HgHoSe2 (Pna2_1) | ML-r²SCAN shifted to the HSE06 gap | long-wavelength refractive index 2.8
NiPtCr4 (C2/m) | ML-r²SCAN | volume-normalised absorption cross-section of a small spherical particle in water over 700–1350 nm 3.9 μm²/μm³
yttrium oxide nitrate (Aem2) | ML-r²SCAN+rVV10 shifted to the HSE06 gap | real part of the refractive index for E ∥ c at 589 nm 1.8
Na4Pb3WO8 (C2/m) | ML-r²SCAN+rVV10 | estimated direct band gap deformation potential ∂E_g,dir/∂ln V 2.0 eV
Ca2O3IrSi4 (P-4m2) | ML-r²SCAN | absorptive part of the interband relative permittivity at 5 eV 4.7
Sr2Ir3AlSb4 (P-4m2) | ML-r²SCAN | absorptive part of the interband relative permittivity at 5 eV 8.4
Cs5Se3 (I4/m) | ML-r²SCAN+rVV10 shifted to the HSE06 gap | ordinary index n_o at 589 nm (E ⊥ c) 2.0
HfRhCu2 (I4/mmm) | ML-r²SCAN | ρλ along the worst axis 18 ×10⁻¹⁶ Ω m²
Y8Al4Bi6O27 (Pnma), at T = 300 K | ML-r²SCAN+U | phonon frequency at which cumulative κ_lat reaches 90% of the total 169 cm^-1
TlBeBr3 (C2/m) | ML-r²SCAN shifted to the HSE06 gap + SOC | estimated absorption edge offset above E_g 0.18 eV
lutetium oxyselenide (P-3m1), (10-10) surface plane | ML-r²SCAN | estimated E_g,surf 2.4 eV
Mo2Zr3O12 (R-3) | ML-r²SCAN | calculated density 4.4 g cm⁻³
SrCaMgP2 (P3m1) | ML-r²SCAN | Debye temperature from the mean phonon frequency 376 K
Pt4AuPd (P4/mmm) | ML-r²SCAN | reflectance at 550 nm 72 %
La2Sn2O7(100)/BaSe(100) heterostructure | ML-r²SCAN+rVV10 with HSE06 band edges | conduction band offset (film relative to the substrate) 0.0 eV
Sn4Bi2P (R-3m) | ML-r²SCAN | lowest plasmon energy 14 eV